As₂C₄N₂H₄SI₂ [P-1]; ML-r2SCAN+rVV10; Poisson's ratio ν: 0.281
Sr4Zn3Cu9Ge6Au7 [P3m1]; ML-r²SCAN; Poisson's ratio ν: 0.353
In₃AgAs₂Te₂ [P-4m2]; ML-r2SCAN+rVV10; Poisson's ratio ν: 0.335
Ir₂Al₄La₃ [C2/m]; ML-r²SCAN; Poisson's ratio ν: 0.312
Zn₂Mg [R-3m]; ML-r²SCAN; Poisson's ratio ν: 0.256
Na₂Cu₂As₂O₇F₂ [C2/c]; ML-r²SCAN; Poisson's ratio ν: 0.289
Pt₂Pd₂AgYCa₂ [P4/mmm]; ML-r²SCAN; Poisson's ratio ν: 0.354
Al₂MnZrScSi [Cmc2₁]; ML-r²SCAN; Poisson's ratio ν: 0.201
AuOsLa₂N [P4/mmm]; ML-r²SCAN; Poisson's ratio ν: 0.329
Np₃Na₁₂Ba₆B₄O₂₇ [P-1]; ML-r²SCAN; Poisson's ratio ν: 0.292
Ag₄La₅Sb [P4/mmm]; ML-r²SCAN; Poisson's ratio ν: 0.366
Sn₂ZnO₅ [Cmcm]; ML-r²SCAN; Poisson's ratio ν: 0.343
Cu₂Al₃Y₃Ge [P-62m]; ML-r²SCAN; Poisson's ratio ν: 0.239
ZrAl₂Sr₄O₉ [P321]; ML-r²SCAN; Poisson's ratio ν: 0.265
Sn₃Ir₂Sc₃ [P-62m]; ML-r²SCAN; Poisson's ratio ν: 0.284
Fe₂AsPd₃Rh₃ [R-3m]; ML-r²SCAN; Poisson's ratio ν: 0.366